Estimates, from a fitted model

ML-estimated electron effective mass [m₀]:
La1.26Bi0.74Se3: 0.330
CdSb2: 0.154
RbEuCl3: 0.463
Ga5AgS8: 0.262